Estimated by a model fitted to DFT

Cd at a Zn site next to a N atom at an interstitial site in crystalline InGaZnO4, with Ga and Zn ordered in rows was studied in surrogate HSE06, where its binding energy for all-neutral constituents equals 0.05 eV.
Within estimated HSE06, Zr substituting for W beside a Mg_W substitution in 2H-WS2 is found to have a fixed-charge binding energy for Mg_W(-1) + Zr_W(-1) → Mg_W–Zr_W(-2) of 0.45 eV.
The Ta-on-Hf substitution and the Ti-on-Hf substitution on neighbouring sites in polar orthorhombic HfO2 was studied in ML-estimated HSE06, where its fixed-charge binding energy for Ta_Hf(-3) + Ti_Hf(-2) → Ta_Hf–Ti_Hf(-5) equals -0.55 eV.
The Li_Si-F_i complex in α-quartz SiO2 was studied in ML-predicted HSE06, where its binding energy when E_F lies at the conduction band's bottom equals -1.56 eV.
Within ML-HSE06, a nearest-neighbor pair of substitutional Si on the Hf sublattice and In at a Hf site in HfSiO4 [I41/amd] is found to have an energy gain upon In_Hf(0) + Si_Hf(+2) → In_Hf–Si_Hf(+2) of 0.42 eV.
A K atom at an interstitial site beside Ti at a Ga site in wurtzite GaN was studied in surrogate HSE06, where its pair binding energy at total charge +1 equals 0.21 eV.
An interstitial Li atom as a nearest neighbour of F at a site normally held by C in 4H-SiC [P63mc] was studied in estimated HSE06, where its binding energy (Fermi level at the conduction band's bottom) equals 2.12 eV.
One S atom in place of a host C atom as a nearest neighbour of the Li_i defect in C [Fd-3m] was studied in ML-predicted HSE06, where its energy gain upon S_C(0) + Li_i(+1) → S_C–Li_i(+1) equals 1.78 eV.
The La_Zn-Mo_Zn complex in wurtzite ZnO [P63mc] was studied in ML-predicted HSE06, where its complex binding energy for total charge +4 equals -1.26 eV.
Calcium on the aluminum site next to phosphorus on the aluminum site in α-Al2O3 was studied in ML-HSE06, where its complex binding energy with E_F at the conduction band's bottom equals -0.85 eV.
A single Co interstitial as a nearest neighbour of the Zr vacancy in monoclinic ZrO2 was studied in ML-HSE06, where its binding energy (positive if they attract) (v_Zr(-4) + Co_i(0) → v_Zr–Co_i(-4)) equals 1.54 eV.
Within ML-predicted HSE06, Hf replacing a Ga atom next to I in place of one O atom in β-Ga2O3 is found to have an energy lowering upon pairing, Hf_Ga(+1) + I_O(+2) → Hf_Ga–I_O(+3) of -0.93 eV.